Machine-learning estimates, not calculations

alpha-OSn, complex of substitutional Mn on the Sn site and substitutional Ba on the Sn site (Mn(Sn)–Ba(Sn))
functional: ML-HSE06
Eb for Ba(Sn)⁰ + Mn(Sn)⁺ → (Ba(Sn)–Mn(Sn))⁺ (energy cost of separating the pair): 0.25 eV

zinc-blende GaP (F-43m), Ca on Ga's site next to interstitial H
functional: ML-estimated HSE06
remark: shallow levels aren't counted
transition level ε(0/2-) measured from the VBM: 1.89 eV

wurtzite GaN, complex of substitutional Ta on the Ga site and substitutional Re on the Ga site (Ta(Ga)–Re(Ga))
functional: ML-estimated HSE06
Eb for Re(Ga)⁺ + Ta(Ga)⁺ → (Re(Ga)–Ta(Ga))²⁺ (energy cost of separating the pair): 0.41 eV

3C-CSi (F-43m), complex of a vacant C site and substitutional Cl on the C site (Va(C)–Cl(C))
functional: ML-HSE06
remark: shallow levels aren't counted
transition level ε(3+/2+) measured from the VBM: 1.03 eV

cubic diamond (C), complex of Cu in an interstitial position and a substitutional I dopant (Cu(i)–I(C))
functional: ML-HSE06
Eb for Fermi energy at the valence band edge (energy cost of separating the pair): -2.49 eV

cubic TeZn (F-43m), migration of the Cr interstitial, zinc-blende, 2+ charge state
functional: ML-estimated r2SCAN
migration barrier: 0.67 eV

baddeleyite (O2Zr), complex of Cr in an interstitial position and substitutional Si on the Zr site (Cr(i)–Si(Zr))
functional: surrogate HSE06
remark: shallow levels aren't counted
transition level ε(2+/+) measured from the VBM: 2.82 eV

ferroelectric orthorhombic HfO2, complex of the O self-interstitial and substitutional W on the Hf site (O(i)–W(Hf))
functional: surrogate HSE06
Eb for W(Hf)⁴⁻ + O(i)²⁻ → (W(Hf)–O(i))⁶⁻ (energy cost of separating the pair): -0.12 eV

tetragonal HfO4Si (I41/amd), complex of substitutional Ag on the Si site and substitutional Ag on the Si site (Ag(Si)–Ag(Si))
functional: surrogate HSE06
Eb for Ag(Si)³⁻ + Ag(Si)²⁻ → (Ag(Si)–Ag(Si))⁵⁻ (energy cost of separating the pair): -1.23 eV

ZB AsGa, complex of substitutional Y on the Ga site and substitutional Ta on the Ga site (Y(Ga)–Ta(Ga))
functional: estimated HSE06
Eb for Ta(Ga)²⁺ + Y(Ga)⁰ → (Ta(Ga)–Y(Ga))²⁺ (energy cost of separating the pair): 0.07 eV

cubic O3Sc2 (Ia-3), migration of the Mn interstitial, bixbyite, 2+ charge state
functional: ML-r2SCAN
migration barrier: 1.12 eV

θ-Al2O3, complex of Li in an interstitial position and substitutional Ge on the Al site (Li(i)–Ge(Al))
functional: ML-estimated HSE06
Eb for Fermi energy at mid-gap (energy cost of separating the pair): -0.55 eV

CuAu-I ordered As2GaIn (P-4m2), complex of a vacant In site and substitutional Zr on the In site (Va(In)–Zr(In)), an ordered alloy
functional: surrogate HSE06
Eb for Zr(In)⁺ + Va(In)²⁻ + e⁻ → (Zr(In)–Va(In))²⁻ (energy cost of separating the pair): 0.76 eV

wurtzite AlN (P63mc), complex of Cl in an interstitial position and substitutional Ta on the Al site (Cl(i)–Ta(Al))
functional: surrogate HSE06
remark: shallow levels aren't counted
transition level ε(2+/+) measured from the VBM: 1.92 eV

beta-Si3N4 (P63/m), Ti on Si's site next to Y on Si's site
functional: ML-HSE06
remark: shallow levels aren't counted
transition level ε(2-/3-) measured from the VBM: 5.74 eV

cubic MgO (Fm-3m), migration of the P interstitial, rock-salt, 1+ charge state
functional: surrogate HSE06
migration barrier: 1.28 eV

Si-I, complex of a substitutional Pt dopant and a substitutional Ge dopant (Pt(Si)–Ge(Si))
functional: ML-HSE06
Eb for Ge(Si)⁰ + Pt(Si)⁰ → (Ge(Si)–Pt(Si))⁰ (energy cost of separating the pair): 0.1 eV

α-CaF2, complex of substitutional Y on the Ca site and substitutional Sn on the Ca site (Y(Ca)–Sn(Ca))
functional: ML-estimated HSE06
Eb for Sn(Ca)²⁺ + Y(Ca)⁺ → (Sn(Ca)–Y(Ca))³⁺ (energy cost of separating the pair): -0.56 eV

tungstenite (S2W) (P63/mmc), complex of a vacant S site and substitutional La on the W site (Va(S)–La(W))
functional: surrogate HSE06
remark: shallow levels aren't counted
transition level ε(-/2-) measured down from the CBM: 0.61 eV

antiferrodistortive O3SrTi, complex of substitutional C on the Sr site and substitutional B on the Sr site (C(Sr)–B(Sr))
functional: surrogate HSE06
remark: shallow levels aren't counted
transition level ε(5+/4+) measured from the VBM: 0.25 eV

zinc-blende GeSi (F-43m), complex of O in an interstitial position and N in an interstitial position (O(i)–N(i)), an ordered alloy
functional: estimated HSE06
Eb for Fermi energy at the valence band edge (energy cost of separating the pair): 1.14 eV

orthorhombic N2OSi2 (Cmc21), complex of substitutional Ti on the Si site and substitutional Te on the O site (Ti(Si)–Te(O))
functional: ML-estimated HSE06
Eb for neutral defects (energy cost of separating the pair): 0.79 eV

diamond-cubic Ge (Fd-3m), complex of F in an interstitial position and Cu in an interstitial position (F(i)–Cu(i))
functional: ML-estimated HSE06
Eb for neutral defects (energy cost of separating the pair): 1.21 eV

monoclinic GaInO4Zn (P2/m), complex of a vacant O site and substitutional Hf on the Zn site (Va(O)–Hf(Zn)), an ordered alloy
functional: ML-predicted HSE06
Eb for neutral defects (energy cost of separating the pair): -0.2 eV